Approximate values: calculated results with some random noise added.

The predicted ΔE_seg (InP bulk → interface) for interstitial F at the In0.5Al0.5As/InP(001) interface (0.72×10¹⁴/cm²), using approximate DFT-r2SCAN, is -0.5 eV.
The predicted energy change on moving the impurity from bulk silicon to the interface for In in place of Ge or Si at the interface of Ge on Si(001) (1.69×10¹⁴ per cm²), using approximate DFT-r2SCAN, is -0.55 eV.
Estimated ΔE_seg (Al0.25Ga0.75As bulk → interface) for Fe incorporated on Al or Ga sites at the Al0.25Ga0.75As/GaAs(001) heterojunction interface (1.56×10¹⁴/cm²) (approximate DFT-r2SCAN): 0.02 eV.
At the approximate DFT-r2SCAN level, the ΔE_seg (GaAs bulk → interface) for the AlAs/GaAs(001) heterostructure with an interfacial As atom replaced by C (0.78×10¹⁴/cm²) is about -0.57 eV.
At the approximate DFT-r2SCAN level, the ΔE_seg (GaAs bulk → interface) for P in place of As at the interface of In0.25Ga0.75As on GaAs(001) (1.56×10¹⁴ per cm²) is about 0.0 eV.
